Surrogate-model predictions

1. fcc lead(100)/cubic YZn(100): ML-predicted r2SCAN+rVV10 work of separation 2.2 J/m²
2. P-6m2 WN(10-12) on Pm-3m YPd3(111): ML-predicted r2SCAN+rVV10 work of separation 3.47 J/m²
3. orthorhombic phosphorus(010)/orthorhombic Ca₃GeO(121): ML-predicted r2SCAN+rVV10 work of separation 1.07 J/m²
4. anti-ThCr2Si2-type Gd₂BiO₂(101)/cubic nickel monoaluminide (110): ML-predicted r2SCAN+rVV10 work of separation 1.21 J/m²